These calculated values have been blurred a little, so none is exact

Calculations on a defect pair of a Li-for-Zn substitution and a Na-for-Zn substitution in B4 zinc oxide with approximate HSE06 (remark: a level of Li_Zn(0) may be missing; Li_Zn probably holds its hole too weakly here; a level of Na_Zn may be missing) yield a binding energy (positive = bound) for Li_Zn[0] + Na_Zn[−] → (Li_Zn-Na_Zn)[−] of 0.37 eV.
Calculations on a defect pair of an In-for-Zn substitution and a N-for-Se substitution in zinc-blende ZnSe (F-43m, cubic) with approximate HSE06 yield a binding energy (positive = bound) for EF at the VBM of 0.52 eV.
Calculations on a defect pair of a vacant O site and a H interstitial defect in magnesium oxide (MgO) (Fm-3m, cubic) with approximate HSE06 (remark: the atom fills the vacancy) yield a binding energy (positive = bound) for EF at the CBM of 0.24 eV.
Calculations on N on O's site next to a vacancy of O in hexagonal La2O3 (P-3m1) with approximate HSE06 (remark: a level of v_O(-1) may be missing; a level of N_O–v_O may be missing) yield a binding energy (positive = bound) for N_O[−] + Va_O[−] → (N_O-Va_O)[2−] of 0.07 eV.
Calculations on a defect pair of a Hf-for-Zr substitution and a F interstitial defect in monoclinic zirconia with approximate HSE06 (remark: Hf_Zr–F_i can rearrange into a lower defect; the host may rearrange around F_i(0); F_i can rearrange into a lower defect) yield a binding energy (positive = bound) for neutral pair from neutral constituents of -0.22 eV.
With approximate HSE06, we obtain for a defect pair of an Al-for-Hf substitution and a N-for-O substitution in m-hafnium oxide (remark: Al_Hf–N_O(+4) has rearranged away from the named sites; the host may rearrange around Al_Hf(+1); the host may rearrange around N_O(+6); N_O(+6) may not be converged) a binding energy (positive = bound) for Fermi level at the host's own trapped hole's level of 2.37 eV.
With approximate HSE06, we obtain for Al on Ga's site next to Ca on Ga's site in wurtzite GaN (P63mc) a binding energy (positive = bound) for Al_Ga[0] + Ca_Ga[−] → (Al_Ga-Ca_Ga)[−] of -0.23 eV.
With approximate HSE06, we obtain for a defect pair of a substitutional As atom and a substitutional N atom in diamond cubic silicon (Fd-3m, cubic) a binding energy (positive = bound) for As_Si[+] + N_Si[−] → (As_Si-N_Si)[0] of 1.34 eV.
Calculations on Al on Zr's site next to interstitial H in HfZrO4 (Pc) (an ordered alloy) with approximate HSE06 yield a binding energy (positive = bound) for neutral pair from neutral constituents of 4.68 eV.
Calculations on Sn on Ge's site next to interstitial O in zinc-blende SiGe (F-43m) (an ordered alloy) with approximate HSE06 (remark: Sn_Ge–O_i(0) can rearrange into a lower defect; Sn_Ge(0) can rearrange into a lower defect) yield a binding energy (positive = bound) for neutral pair from neutral constituents of -0.11 eV.
Calculations on a defect pair of a Hf-for-Ge substitution and a Hf-for-Ge substitution in alpha-quartz germanium dioxide with approximate HSE06 yield a binding energy (positive = bound) for Hf_Ge[0] + Hf_Ge[0] → (Hf_Ge-Hf_Ge)[0] of 0.09 eV.
Calculations on a defect pair of a C-for-O substitution and a Ti-for-In substitution in bixbyite indium oxide (Ia-3, cubic) with approximate HSE06 (remark: C_O–Ti_In(+7) has rearranged away from the named sites; the host may rearrange around C_O–Ti_In(+7); C_O–Ti_In(+7) may not be converged; C_O(+6) may not be converged) yield a binding energy (positive = bound) for C_O[6+] + Ti_In[+] → (C_O-Ti_In)[7+] of -1.21 eV.